Output of a DFT surrogate for possibly hypothetical materials:

Q: What does ML-HSE06+SOC give for the interface of ZnSeTe (Te content 68.75%) with InAlSb (In content 25%), (001) orientation, at the in-plane lattice constant of GaSb (remark: this method failed a lab check)?
A: The Ec(In0.25Al0.75Sb) - Ec(ZnSe0.3125Te0.6875) is 0.31 eV.

Task: estimate the ML-HSE06+SOC result for the interface of AlGaAs (Al content 12.5%) with AlGaAs (Al content 68.75%), (001) orientation, at the in-plane lattice constant of GaAs (remark: this method failed a lab check).
Answer: Ec(Al0.6875Ga0.3125As) - Ec(Al0.125Ga0.875As) 0.18 eV

Task: estimate the ML-r2SCAN, quasi-harmonic to first order result for Hf3 La1 N4 in P-3m1, #164.
Answer: mean linear thermal expansion coefficient at 300 K from r2SCAN 6.8 ppm/K

Q: What does an ML model of a learned potential give for amorphous Ga15Si7Te78?
A: The mass per unit volume is 5.23 g/cm^3.

Task: estimate the ML-r²SCAN result for Hf35 Rh1 in P-6m2, #187.
Answer: enthalpy of formation -0.02 eV per atom

Q: What does ML-HSE give for Cs2NaGaH4F2 in I4/mmm?
A: The estimated E_gap is 4.41 eV.

Q: What does ML-r²SCAN give for Dy1 F7 Pt1 in P21/c, #14?
A: The enthalpy of formation is -2.87 eV per atom.

Task: estimate the ML-r²SCAN result for Mg2In2Te5 in C2.
Answer: average electron effective mass 0.236 m_e

Q: What does ML-r²SCAN give for In4 O7 Sr1 in C2/c, #15?
A: The high-frequency dielectric constant is 3.58.

Task: estimate the ML-HSE result for Al4 O11 V2 in P321, #150.
Answer: estimated E_gap 4.28 eV

Q: What does ML-r²SCAN give for K1 O8 S2 Sc1 in C2/m, #12 (evaluated at temperature T = 300 K)?
A: The isotopically pure lattice thermal conductivity is 1.23 W/mK.

Task: estimate the ML-r²SCAN result for Ca2HgGe in P21/m.
Answer: estimated E_gap 0.00 eV